Estimates for ideal, clean interfaces

## hexagonal Ru(0001) grown on orthorhombic NbB(001)
ML-predicted r²SCAN+rVV10 results
work of separation: 4.9 J/m²

## wurtz-stannite Cu2HgSiS4(010) grown on wurtz-stannite Cu2MgSiS4(010)
ML-predicted r²SCAN+rVV10 results
work of separation: 0.8 J/m²

## tetragonal Sn(110) grown on rhombohedral Sr2NBr(10-14)
ML-predicted r²SCAN+rVV10 results
remark: this method failed a lab check: work of separation
work of separation: 0.9 J/m²

## Sn(100) on top of ζ-Fe2N-structured Mo2C(101)
ML-predicted r²SCAN+rVV10 results
remark: this method has passed no lab check, and failed one on pairs that react
work of separation: 2.5 J/m²

## tetragonal W5Si3(100) grown on tetragonal BaS3(001)
ML-predicted r²SCAN+rVV10 results
remark: this method failed a lab check: work of separation
work of separation: 1.9 J/m²

## I-42d CuGaTe2(110) on F-43m ZrCoBi(110)
ML-predicted r²SCAN+rVV10 results
work of separation: 1.9 J/m²

## cubic TiRu(100) grown on hexagonal TiB2(0001)
ML-predicted r²SCAN+rVV10 results
work of separation: 6 J/m²

## orthorhombic SrGa2Te4(110) grown on rhombohedral RbHoO2(0001)
ML-predicted r²SCAN+rVV10 results
work of separation: 0.6 J/m²

## orthorhombic Cr3C2(001) grown on rutile IrO2(110)
ML-predicted r²SCAN+rVV10 results
work of separation: 4 J/m²

## trigonal Ti6O(0001) grown on hexagonal Ta3AlC2(0001)
ML-predicted r²SCAN+rVV10 results
work of separation: 5.2 J/m²

## orthorhombic TiSi(210) grown on orthorhombic V3B4(001)
ML-predicted r²SCAN+rVV10 results
work of separation: 3.9 J/m²

## rhombohedral LaCuO3(01-12) grown on cubic Cu3NbSe4(100)
ML-predicted r²SCAN+rVV10 results
remark: this method failed a lab check: work of separation
work of separation: 1.1 J/m²

## I4/m Ta4N5(001) on P4/mcc TaTe4(100)
ML-predicted r²SCAN+rVV10 results
work of separation: 1.2 J/m²

## cubic ScSb(100) grown on orthorhombic CrB(111)
ML-predicted r²SCAN+rVV10 results
work of separation: 2.1 J/m²

## P63/mmc MoS2(0001) on P3121 GaPO4(10-10)
ML-predicted r²SCAN+rVV10 results
work of separation: 0.2 J/m²

## Pm-3m VIr3(110) on P63/mmc LiO(11-20)
ML-predicted r²SCAN+rVV10 results
remark: this method failed a lab check: work of separation
work of separation: 4.6 J/m²

## Sn(100) on NaTaO3(010) (orthorhombic perovskite structure)
ML-predicted r²SCAN+rVV10 results
remark: this method failed a lab check: a work of adhesion's change between two substrates
work of separation: 0.5 J/m²

## cubic ThN(111) grown on orthorhombic AuSn4(001)
ML-predicted r²SCAN+rVV10 results
work of separation: 2.4 J/m²

## β′-TaRu(110) grown on orthorhombic CrB(111)
ML-predicted r²SCAN+rVV10 results
work of separation: 4.9 J/m²

## P-6m2 WC(10-10) on P-43m Cu3TaSe4(100)
ML-predicted r²SCAN+rVV10 results
remark: this method failed a lab check: work of separation
work of separation: 1.1 J/m²

## AuCu3-type TmIn3(111) grown on tetragonal Zr3Te(101)
ML-predicted r²SCAN+rVV10 results
work of separation: 2.1 J/m²

## monoclinic Pt6Si5(001) grown on tetragonal TiH2(112)
ML-predicted r²SCAN+rVV10 results
work of separation: 2.5 J/m²

## hexagonal Ti(10-11) grown on α-Ti2Se(010)
ML-predicted r²SCAN+rVV10 results
work of separation: 3.7 J/m²

## orthorhombic CrSBr(001) grown on tetragonal RbAgO(101)
ML-predicted r²SCAN+rVV10 results
work of separation: 0.3 J/m²